Machine-learned estimates follow: all values approximate what the named method would give, and none is a calculation or measurement. Some random noise has been added.

When the HfRh3 (relaxed from COD 1537856)/Si(110) heterointerface hosting an interstitial B atom (remark: an idealized interface) is treated with ML-predicted r2SCAN, the solute segregation energy (energy with the dopant at its preferred interface site less that with it in the semiconductor) is -4.3 eV.
Next is the Rh(001)/ThO2(111) (fluorite structure) stack with B impurities at 7.4e14 cm⁻² between the layers (remark: this method failed a lab check: a work of adhesion's change between two substrates), where ML-predicted r2SCAN+rVV10 puts the relaxed work of separation (cost per unit area of detaching the film, with the impurity on the more favourable face) at 1.7 J/m².
The entry for the nearest-neighbour pair of interstitial H and P at a site normally held by Be in wurtzite BeO records the ML-predicted HSE06 neutral-pair binding energy (positive when the pair is more stable than its separate neutral parts) as 2.0 eV.
For a system consisting of an interface holding Ti at a dose of 2.8e14 cm^-2 between Cu(001) and rock salt-type VN(110) (remark: this method has passed no lab check, and failed one on pairs that react), the ML-predicted r2SCAN+rVV10 work of adhesion (energy per area to part the interface into relaxed surfaces, leaving the impurity where the energy is lower) is 3.1 J/m2.
With the ML-predicted HSE06 functional, the interstitial detachment energy (cost of moving the added interstitial far from the cluster, all species neutral) for an interstitial Fe atom attached to a dopant-vacancy complex of composition Sn2V in germanium works out to 2.22 eV.
